Values estimated by a neural network for materials that may not exist (not simulated directly)

- LiZnIn (space group P63/mmc): ML-r2SCAN shear modulus of elasticity 26.7 GPa
- a-As31Ge32Se29Si8: ML-r²SCAN+rVV10 (remark: a learned potential made the glass) Young's modulus E 35.4 GPa
- MgTi on an amorphous HfO2 substrate: ML-r2SCAN (remark: a learned potential made the glass) unrelaxed work of separation 2.36 J m-2
- In2BiTe (space group P4/mmm): ML-r²SCAN+rVV10 B0 50.0 GPa
- Ba2CrO4 (space group C2/c): ML-r²SCAN+U and HSE06 static εr 18.7
- Ni2GaAlS5 (space group Pmma), cobalt incorporated on the aluminum sublattice (CoAl): ML-r²SCAN with HSE06 band edges (remark: further charges may be stable) (+/0) donor level above the valence band 0.33 eV
- Co(0001) on RuO2(101) (rutile structure): ML-r²SCAN+rVV10 (remark: this method failed a lab check) work of interfacial separation per unit area 2.82 J m-2
- Mg2Ta2O7 (space group P-1), neutral tantalum vacancy (VTa), μ_Ta at the Ta-rich limit: ML-r2SCAN ΔEf 15.16 eV
- a-Al0.32Sn0.27Si0.21Hf0.2O1.84: ML-r²SCAN+rVV10 (remark: a learned potential made the glass) mass density 5.34 g/cm3
- CsAl3Sb2Te2 (space group I41/amd), temperature: 300: ML-r²SCAN+rVV10 isotropic average of the lattice thermal conductivity tensor at 300 K without isotopic disorder (phonon Boltzmann equation, r2SCAN meta-GGA) 2.44 W/(m·K)
- Na3Sr8Ru7S21O8 (space group Cmcm): ML-PBEsol electrical resistivity at 300 K 153 μΩ·cm
- SrHgSn2P2 (space group P-3m1): ML-r2SCAN ωp 2.76 eV
- Pb4Mn2O (space group Fd-3m): ML-r2SCAN E_f -0.30 eV atom⁻¹
- KNbAs2O6 (space group C2/c), (110) surface: ML-r2SCAN VBM depth below vacuum 6.07 eV
- Ti3SbN (space group Cmcm), (1 3 0) facet: an ML model of the study of adsorption in HSE06+D4 (starting from r²SCAN's structures) N adsorption energy (HSE06+D4) -2.37 eV
- CuScSe2 (space group I-42d), (001) surface: an ML model of the study of adsorption in HSE06 (starting from r²SCAN's structures) DFT-HSE06 adsorption energy of atomic hydrogen 0.83 eV
- sodium metaphosphate (NaPO3) (space group Pc): ML-PBEsol high-frequency dielectric constant 2.36
- interface of Si1−xGex (x = 0.5625) with HgxZn1−xS (x = 0.375), (110) orientation, at the in-plane lattice constant of GaAs: ML-HSE06+SOC (remark: this method failed a lab check) barrier height for holes going from Si0.4375Ge0.5625 to Hg0.375Zn0.625S 1.32 eV
- C2/c LaNbO4(110) on P-3m1 CaMg2Sb2(0001), fit 2: ML-r²SCAN+rVV10 (remark: this method failed a lab check) interface separation energy 1.05 J m-2
- In0.375Ga0.625As0.875Sb0.125/Hg0.375Mg0.625S0.8125Te0.1875 on MgSe(001): ML-HSE06+SOC (remark: this method failed a lab check) barrier height for holes going from In0.375Ga0.625As0.875Sb0.125 to Hg0.375Mg0.625S0.8125Te0.1875 1.12 eV
- Ti18Mn3CN2 (space group Cm): ML-r2SCAN predicted bandgap 0.00 eV
- interface of AlSb with In0.3125Al0.6875As0.6875Sb0.3125, (001) orientation, at the in-plane lattice constant of GaAs: ML-HSE06+SOC (remark: this method failed a lab check) barrier height for electrons going from AlSb to In0.3125Al0.6875As0.6875Sb0.3125 0.19 eV
- Zr3Nb2Ga3 (space group P63/mcm): ML-r2SCAN E_f -0.57 eV atom⁻¹
- Ge4SbAs7 (space group Pmc21), (0 1 0) facet: ML-r2SCAN γ_surf 0.18 J m-2